Values estimated by a neural network for known or invented materials:

## Ti3NiGa2 (No. 12)
ML-r²SCAN results
11 component of the elastic stiffness tensor in Voigt notation: 221 GPa

## AlMgRhGa (No. 216)
ML-r²SCAN results
11 component of the elastic stiffness tensor in Voigt notation: 151 GPa

## Sm2AlSi2Sn3Ge2 (No. 38)
ML-r²SCAN results
11 component of the elastic stiffness tensor in Voigt notation: 130 GPa

## Zn2Ga3Ni2Pd9Au6 (Pmn21)
ML-r²SCAN results
11 component of the elastic stiffness tensor in Voigt notation: 218 GPa

## ZrTa3N4 (I4/mmm)
ML-r²SCAN results
11 component of the elastic stiffness tensor in Voigt notation: 588 GPa

## MnPt7Sb2 (No. 139)
ML-r²SCAN results
11 component of the elastic stiffness tensor in Voigt notation: 236 GPa

## ordered ScAl0.25In0.75Pd (No. 160)
ML-r²SCAN results
11 component of the elastic stiffness tensor in Voigt notation: 160 GPa

## Mg2Zn4AsP2N (No. 14)
ML-r²SCAN results
11 component of the elastic stiffness tensor in Voigt notation: 149 GPa

## BaKPt (No. 62)
ML-r²SCAN results
11 component of the elastic stiffness tensor in Voigt notation: 37 GPa

## La2RuCo3Ti4 (No. 115)
ML-r²SCAN results
11 component of the elastic stiffness tensor in Voigt notation: 168 GPa

## Hf3Sc4Al3Pd5Pt8 (P4/mmm)
ML-r²SCAN results
11 component of the elastic stiffness tensor in Voigt notation: 246 GPa

## Sc3Ga4Si2 (No. 12)
ML-r²SCAN results
11 component of the elastic stiffness tensor in Voigt notation: 172 GPa